Predictions of a model fitted to DFT for possibly hypothetical materials (not simulated directly):

[ML-hybrid DFT (HSE06)] In2GeS4 (Pnma), point defect La_In (remark: further charges may be stable): (0/-) defect level above the top of the valence band = 1.5 eV
[ML-hybrid DFT (HSE06)] Ag3NbO2S2 (Cmm2), point defect Ag_Nb (remark: further charges may be stable): (0/-) defect level above the top of the valence band = 0.6 eV